## Cmcm DyCl3(001) on P42/nmc ZrO2(100)
ML-r2SCAN+rVV10 results
remark: this method failed a lab check
interfacial work of separation: 0.38 J m⁻²

## In(001)/NaInSe2(10-14)
ML-r2SCAN+rVV10 results
remark: this method failed a lab check
interfacial work of separation: 0.48 J m⁻²

## C2/m Ga4GeO8(001) on P-6m2 MoP(10-11), fit 3
ML-r2SCAN+rVV10 results
remark: this method failed a lab check
interfacial work of separation: 1.77 J m⁻²

## Pmc21 InGaN2(100) [wurtzite (11-20)] on Cc Cu2SiS3(010)
ML-r2SCAN+rVV10 results
remark: this method failed a lab check
interfacial work of separation: 1.42 J m⁻²

## KCl(100)/RbYS2(10-14)
ML-r2SCAN+rVV10 results
remark: this method failed a lab check
interfacial work of separation: 0.40 J m⁻²

## AlF3(01-12)/Sr3SiO(010)
ML-r2SCAN+rVV10 results
remark: this method failed a lab check
interfacial work of separation: 1.52 J m⁻²

## hexagonal MoTe2(0001)/Sr3As4(010)
ML-r2SCAN+rVV10 results
remark: this method failed a lab check
interfacial work of separation: 0.40 J m⁻²

## Ti(10-10)/ZnSe(100), lattice match 2
ML-r2SCAN+rVV10 results
remark: this method failed a lab check
interfacial work of separation: 2.71 J m⁻²

## Ga(111)/Ge2Sb2Te5(0001)
ML-r2SCAN+rVV10 results
remark: this method failed a lab check
interfacial work of separation: 0.60 J m⁻²

## BaCu2O2(101)/cubic C(111), lattice match 2
ML-r2SCAN+rVV10 results
remark: this method failed a lab check
interfacial work of separation: 1.74 J m⁻²

## Ia-3 Mg3P2(110) on Fm-3m La(100)
ML-r2SCAN+rVV10 results
remark: this method failed a lab check
interfacial work of separation: 1.70 J m⁻²

## P21/m Ir4Si5(100) on P42/nmc ZrO2(101)
ML-r2SCAN+rVV10 results
remark: this method failed a lab check
interfacial work of separation: 1.79 J m⁻²